formula & symmetry & functional & remark & predicted minimum direct band gap [eV] \\
\hline
RbYF$_{4}$ & #23 & ML-DFT-HSE06 & - & 8.92 \\
C$_{10}$H$_{4}$Br$_{2}$La$_{4}$S$_{4}$ & #14 & ML-DFT-HSE06 & - & 2.26 \\
TlCr(BO$_{3}$)$_{2}$ & #148 & ML-r²SCAN+U & - & 2.11 \\
BiMg$_{2}$O$_{4}$ & #10 & ML-r²SCAN+U & - & 0.98 \\
AlTeI & #198 & ML-DFT-r2SCAN & - & 2.85 \\
GaHfF$_{7}$ & #65 & ML-r²SCAN+rVV10 & - & 7.08 \\
Ca$_{4}$ScSiN$_{5}$ & #4 & ML-DFT-HSE06 & - & 2.90 \\
C$_{12}$H$_{23}$VO$_{6}$ & #1 & ML-r²SCAN+rVV10 & - & 2.06 \\
Ca2Mn3BeNi4O12 & C2/c & ML-DFT-r2SCAN & - & 0.70 \\
Rb$_{3}$TlCe$_{2}$Te$_{6}$ & #12 & ML-DFT-HSE06 & - & 1.00 \\
KRb2Mg12Sb6P3 & C2/c & ML-DFT-HSE06 & - & 1.64 \\
CsTbZnSe$_{3}$ & #63 & ML-DFT-HSE06 & 4f levels left out & 3.09 \\
Na$_{5}$Li$_{5}$Fe$_{2}$H$_{16}$ & #119 & ML-r²SCAN+U+rVV10 & - & 1.81 \\
AlGaH2Se4 & P-421m & ML-r²SCANh & - & 3.02 \\
C$_{4}$H$_{12}$Co$_{2}$Br$_{2}$O$_{8}$Sc$_{2}$ & #2 & ML-r²SCAN+U+rVV10 & - & 3.39 \\
Mg$_{4}$Fe$_{5}$Ni$_{5}$N$_{12}$O$_{12}$ & #2 & ML-r²SCAN+U+rVV10 & - & 0.58 \\
AcBr$_{2}$Cl & #63 & ML-DFT-HSE06 & - & 5.24 \\
Na$_{4}$FeSbO$_{6}$ & #5 & ML-r²SCAN+U & - & 2.77 \\
SrTbAgTe$_{3}$ & #63 & ML-DFT-HSE06 & 4f levels left out & 1.67 \\
Ca$_{4}$P$_{2}$IBr & #166 & ML-DFT-HSE06 & - & 2.54 \\
Sr5Se4Te & I4/mmm & ML-r²SCAN+rVV10 & - & 2.49 \\
Cs$_{3}$BaSn$_{2}$Cl$_{9}$ & #46 & ML-r²SCAN+rVV10 & - & 2.06 \\
NaBeAsBr$_{4}$ & #11 & ML-r²SCAN+rVV10 & - & 2.72 \\
potassium phosphide (K$_{3}$P) & #194 & ML-DFT-r2SCAN & - & 0.61 \\
Cs$_{4}$NaZnBi$_{2}$Te$_{2}$ & #49 & ML-DFT-r2SCAN & - & 0.86 \\
Ba3YMnS6 & R-3c & ML-DFT-HSE06 & - & 0.95 \\
TlBiSi$_{2}$O$_{6}$ & #2 & ML-DFT-r2SCAN & - & 3.79 \\
YInSe$_{3}$ & #156 & ML-DFT-HSE06 & - & 1.40 \\
Cs2MgSc2Te5 & P3m1 & ML-DFT-r2SCAN & - & 1.52 \\
yttrium aluminum borate (YAl$_{3}$(BO$_{3}$)$_{4}$) & #155 & ML-DFT-HSE06 & - & 7.63 \\
Sr$_{2}$La$_{2}$MgSn$_{3}$O$_{12}$ & #1 & ML-DFT-HSE06 & - & 4.71 \\
Tl$_{2}$TaO$_{3}$F & #107 & ML-DFT-HSE06 & - & 3.50 \\